Surrogate-model predictions

We ran ML-estimated r2SCAN+rVV10 on hexagonal MoTe₂(0001) on a RbLuS₂(101̄1) substrate and found that its work of separation W_sep is 0.24 J/m2. When R-3c Zr3O(10-11) on Fd-3m SrPd2(100) is calculated with ML-estimated r2SCAN+rVV10, the work of separation W_sep is 2.94 J/m2. When K(110) on a RbAlF₄(001) substrate is calculated with ML-estimated r2SCAN+rVV10 (remark: this method failed a lab check: work of separation), the work of separation W_sep is 0.27 J/m2. We ran ML-estimated r2SCAN+rVV10 on Pt₂Si(112) on a CeO₂(111) substrate (remark: this method failed a lab check: work of separation) and found that its work of separation W_sep is 1.28 J/m2. We ran ML-estimated r2SCAN+rVV10 on I4/mmm Bi2O2Te(112) on Pnma TaVO5(100) and found that its work of separation W_sep is 0.43 J/m2. When TaB(111) on a monoclinic Al₂O₃(100) substrate is calculated with ML-estimated r2SCAN+rVV10 (remark: this method failed a lab check: work of separation), the work of separation W_sep is 1.2 J/m2. When Sc₃InN(110) on an InSb(110) substrate is calculated with ML-estimated r2SCAN+rVV10 (remark: this method failed a lab check: work of separation), the work of separation W_sep is 1.95 J/m2. We ran ML-estimated r2SCAN+rVV10 on ZnSnSb₂(110) on a Ga₄GeO₈(001) substrate and found that its work of separation W_sep is 0.91 J/m2. When Sr-terminated SrMoO₃(001) with a NiAl(110) overlayer is calculated with ML-estimated r2SCAN+rVV10 (remark: this method has passed no lab check, and failed one on pairs that react), the work of separation W_sep is 1.21 J/m2. When Sr₃GaN₃(0001) on an Ag₂BaS₂(0001) substrate is calculated with ML-estimated r2SCAN+rVV10, the work of separation W_sep is 1.41 J/m2. When P63/mmc V2AlC(0001) on F-43m BeSe(110) is calculated with ML-estimated r2SCAN+rVV10 (remark: this method failed a lab check: work of separation), the work of separation W_sep is 2.16 J/m2. When ScPt(110) on a Ba₂MgWO₆(110) substrate is calculated with ML-estimated r2SCAN+rVV10 (remark: this method failed a lab check: work of separation), the work of separation W_sep is 1.61 J/m2.